Estimated by a model fitted to DFT

quartz (SiO2) (P3221), Ca substituting for Si paired with N substituting for O by surrogate HSE06 → binding energy (Fermi level at the conduction band's bottom) -1.99 eV
rutile GeO2, nearest-neighbor pair of a S_O substitution and a nitrogen atom occupying an oxygen site by ML-HSE06 (remark: shallow levels aren't counted) → energy of the +4/+3 transition above the valence band top 0.28 eV